Estimates for ideal, clean interfaces

[ML-r²SCAN+rVV10] I41/a BaWO4(001) on R-3m NaLuS2(10-14): work of separation = 0.88 J/m²
[ML-r²SCAN+rVV10] film of Al2O3(100) (C2/m) on FeSe2(101) (Pnnm): work of separation = 0.39 J/m²
[ML-r²SCAN+rVV10] film of Al(111) (Fm-3m) on Ba2TiO4(001) (P2_1/c) (remark: this method failed a lab check: work of separation): work of separation = 0.82 J/m²
[ML-r²SCAN+rVV10] CuZn(110)–HfGeO4(112) interface (remark: this method failed a lab check: a work of adhesion's change between two substrates): work of separation = 1.54 J/m²
[ML-r²SCAN+rVV10] CuPd(110)–BaO-terminated BaTiO3(001) interface (remark: this method failed a lab check: a work of adhesion's change between two substrates): work of separation = 0.85 J/m²
[ML-r²SCAN+rVV10] film of GeAsSe(001) (Pnna) on AgYTe2(001) (P-42_1m): work of separation = 0.31 J/m²
[ML-r²SCAN+rVV10] film of Cu2HgSiTe4(001) (I-42m) on InGaSb2(112) (P-4m2) [zincblende (110)]: work of separation = 0.39 J/m²
[ML-r²SCAN+rVV10] film of NiSb(0001) (P6_3/mmc) on YPt3(111) (Pm-3m): work of separation = 3.29 J/m²
[ML-r²SCAN+rVV10] film of Ru(0001) (P6_3/mmc) on Mo2C(010) (Pbcn): work of separation = 5.13 J/m²
[ML-r²SCAN+rVV10] Pnma TiB(001) on I222 Ag2BaSnS4(001) (remark: this method failed a lab check: work of separation): work of separation = 2.57 J/m²
[ML-r²SCAN+rVV10] Pm-3m MgPd(110) on P63/mmc Mo2GaC(10-10): work of separation = 1.86 J/m²
[ML-r²SCAN+rVV10] film of YPt3(111) (Pm-3m) on MgTiO3(0001) (R-3) (remark: this method failed a lab check: work of separation): work of separation = 1.33 J/m²
[ML-r²SCAN+rVV10] film of PdSi(011) (Pnma) on LiI(111) (Fm-3m) (remark: this method failed a lab check: work of separation): work of separation = 0.42 J/m²
[ML-r²SCAN+rVV10] Im-3m K(110) on R-3m As(0001): work of separation = 0.65 J/m²
[ML-r²SCAN+rVV10] film of TiC(100) (Fm-3m) on Gd2BiO2(001) (I4/mmm): work of separation = 2.6 J/m²
[ML-r²SCAN+rVV10] film of Bi2O2Se(101) (I4/mmm) on Ag2ZnSiS4(010) (Pc): work of separation = 0.55 J/m²